Surrogate-model predictions

Calculations on carbon on the oxygen site adjacent to an interstitial vanadium atom in θ-alumina (C2/m, monoclinic) with ML-HSE06 hybrid DFT (remark: shallow levels aren't counted) yield a transition level (4+/2+) above E_v of 1.23 eV. Calculations on Mg on Si's site next to Se on Si's site in 4H-SiC (P63mc) with ML-estimated HSE06 hybrid DFT yield a binding energy E_b for (Mg_{Si}-Se_{Si})′′ formed from Mg_{Si}′′ + Se_{Si}^× (energy released on pairing) of 0.45 eV.